Estimated by a model fitted to DFT

crystal	space group	case	functional	remark	result
α-Al2O3	-	Cl_i–Ca_Al complex	surrogate HSE06	shallow levels aren't counted	transition level ε(1+/0) measured from the VBM 0.96 eV
tetragonal rutile SnO2	-	Si_O–Na_Sn complex	ML-HSE06	-	E_b (Na_Sn^2- + Si_O^4+ → (Na_Sn-Si_O)^2+, > 0 is attractive) 6.26 eV
Ge-I	-	Mn_Ge–B_Ge complex	surrogate HSE06	-	E_b (B_Ge^1- + Mn_Ge^1+ → (B_Ge-Mn_Ge)^0, > 0 is attractive) 0.33 eV
ordered Hf0.5Zr0.5O2	Pc	Si_Zr–In_Hf complex, alloy with ordered site occupancy	estimated HSE06	-	E_b (E_F at midgap, > 0 is attractive) 0.33 eV
diamond-cubic Si	-	Ag_i migration, doubly positive	ML-estimated r2SCAN	-	migration barrier 0.51 eV
Si2N2O	Cmc21	Ta migration by the interstitial mechanism, orthorhombic, charge +3	ML-r2SCAN	-	migration barrier 1.22 eV
wurtzite BeO	-	Zn_Be–Lu_Be complex	estimated HSE06	-	E_b (Lu_Be^1- + Zn_Be^2- → (Lu_Be-Zn_Be)^3-, > 0 is attractive) 0.71 eV
monoclinic ZrO2	P21/c	S_O–C_O complex	ML-HSE06	-	E_b (C_O^1+ + S_O^0 → (C_O-S_O)^1+, > 0 is attractive) 1.52 eV
Sc2O3	Ia-3	As migration by the interstitial mechanism, bixbyite, charge -1	ML-estimated r2SCAN	-	migration barrier 1.17 eV
zinc-blende SiGe	F-43m	C on Ge's site next to a vacancy of Si, an ordered alloy	surrogate HSE06	-	E_b (C_Ge^0 + v_Si^1+ → (C_Ge-v_Si)^1+, > 0 is attractive) 0.19 eV
alpha-quartz SiO2	-	H_i–Ga_Si complex	ML-estimated HSE06	-	E_b (E_F at the VBM, > 0 is attractive) 0.51 eV
3C-SiC	-	Cl_i–Mg_Si complex	ML-HSE06	shallow levels aren't counted	transition level ε(1+/0) measured from the VBM 0.39 eV
monoclinic HfO2	-	Mg_Hf–Cu_Hf complex	estimated HSE06	shallow levels aren't counted	transition level ε(3-/4-) measured from the VBM 2.56 eV
monoclinic Ga2O3	-	Zn_Ga–In_Ga complex	surrogate HSE06	-	E_b (E_F at the CBM, > 0 is attractive) 0.02 eV
Ni	Fm-3m	B migration by the vacancy mechanism, fcc, on Ni's site, paired with a vacancy of Ni	ML-estimated r2SCAN	-	migration barrier 1.13 eV
hexagonal GeO2	-	F_O–Be_Ge complex	ML-HSE06	shallow levels aren't counted	transition level ε(0/1-) measured from the VBM 1.88 eV
InGaZnO4	P2/m	interstitial Ga next to interstitial Zn, an ordered alloy	ML-HSE06	shallow levels aren't counted	transition level ε(3+/1+) measured from the VBM 2.51 eV
ZrSiO4	I41/amd	Mo on Zr's site next to S on O's site	ML-predicted HSE06	shallow levels aren't counted	transition level ε(6+/4+) measured from the VBM 0.22 eV
wurtzite ZnO	-	P_i migration, singly negative	surrogate r2SCAN	-	migration barrier 1.14 eV
wurtzite AlN	P63mc	Si on N's site next to Si on N's site	surrogate HSE06	-	E_b (Si_N^1+ + Si_N^2+ → (Si_N-Si_N)^3+, > 0 is attractive) 1.8 eV
hexagonal La2O3	P-3m1	F on O's site next to Mg on La's site	ML-estimated HSE06	-	E_b (F_O^1+ + Mg_La^0 → (F_O-Mg_La)^1+, > 0 is attractive) 0.27 eV
hexagonal BN	-	Sc_B–Ge_B complex	estimated HSE06	-	E_b (Ge_B^1- + Sc_B^1- → (Ge_B-Sc_B)^2-, > 0 is attractive) 0.26 eV
ZnTe	F-43m	F on Te's site next to K on Zn's site	ML-HSE06	-	E_b (E_F at the VBM, > 0 is attractive) 1.37 eV
HfSiO4	I41/amd	Cl on O's site next to Ti on Si's site	ML-estimated HSE06	-	E_b (Cl_O^1- + Ti_Si^2- → (Cl_O-Ti_Si)^3-, > 0 is attractive) 0.29 eV
zinc-blende CdTe	-	Nb_i migration, singly positive	ML-predicted HSE06	-	migration barrier 1.01 eV
zinc-blende GaAs	F-43m	Sr_Ga–Si_As complex	ML-HSE06	-	E_b (Si_As^1- + Sr_Ga^1- → (Si_As-Sr_Ga)^2-, > 0 is attractive) -0.55 eV
ceria (CeO2)	Fm-3m	Sn_Ce–Cd_Ce complex	estimated HSE06	shallow levels aren't counted	transition level ε(1+/0) measured from the VBM 0.64 eV
wurtzite GaN	-	Be_i–Be_i complex	estimated HSE06	-	E_b (Be_i^2+ + Be_i^2+ → (Be_i-Be_i)^4+, > 0 is attractive) -1.53 eV
Si3N4	P63/m	vanadium migration by the interstitial mechanism, β-phase, charge 0	ML-predicted r2SCAN	-	migration barrier 0.67 eV
rhombohedral AlLaO3	-	C_i–Br_O complex	ML-predicted HSE06	-	E_b (Br_O^1+ + C_i^1- → (Br_O-C_i)^0, > 0 is attractive) 0.47 eV
MgO	Fm-3m	N on O's site next to Y on Mg's site	surrogate HSE06	-	E_b (neutral pair from neutral constituents, > 0 is attractive) 4.8 eV
GaSb	F-43m	P migration by the vacancy mechanism, zinc-blende, on Ga's site, paired with a vacancy of Ga, charge -2	ML-r2SCAN	-	migration barrier 1.9 eV